Formula; Method; Remark; Static dielectric constant
a-Si0.57Se0.43; ML-DFT (r2SCAN); a learned potential made the glass; 9
a-Sb0.44In0.28S0.28; ML-DFT (r2SCAN); a learned potential made the glass; 34
amorphous Ge15S65Te20; ML-DFT (r2SCAN); a learned potential made the glass; 9
amorphous Sn80Pb20 oxide; ML-DFT (r2SCAN); a learned potential made the glass; 16
amorphous Nb73Ba19Ge8 oxide; ML-DFT (r2SCAN); a learned potential made the glass; 19
amorphous niobium silicon oxynitride (Si/(Nb+Si) = 0.31, N/(N+O) = 0.11); ML-DFT (r2SCAN); a learned potential made the glass; 16
amorphous Zn33Se52Te15; ML-DFT (r2SCAN); a learned potential made the glass; 15
a-Hf0.58P0.42O2.21; ML-DFT (r2SCAN); a learned potential made the glass; 10
amorphous Al59B23Zr18 oxide; ML-DFT (r2SCAN); a learned potential made the glass; 10
amorphous Si54Cu32La14 oxide; ML-DFT (r2SCAN); a learned potential made the glass; 9
a-Te0.45Si0.44Ti0.11O2; ML-DFT (r2SCAN); a learned potential made the glass; 11
a-Te0.36Zr0.28Si0.27Zn0.09O1.91; ML-DFT (r2SCAN); a learned potential made the glass; 13
a-Sb0.48Se0.34As0.18; ML-DFT (r2SCAN); a learned potential made the glass; 33
amorphous aluminum hafnium oxynitride (Hf/(Al+Hf) = 0.5, N/(N+O) = 0.17); ML-DFT (r2SCAN); a learned potential made the glass; 15
amorphous lanthanum aluminum oxynitride (Al/(La+Al) = 0.45, N/(N+O) = 0.3); ML-DFT (r2SCAN); a learned potential made the glass; 21
amorphous aluminum lanthanum hafnium tantalum oxynitride (La/(Al+La+Hf+Ta) = 0.3, Hf/(Al+La+Hf+Ta) = 0.12, Ta/(Al+La+Hf+Ta) = 0.05, N/(N+O) = 0.23); ML-DFT (r2SCAN); a learned potential made the glass; 16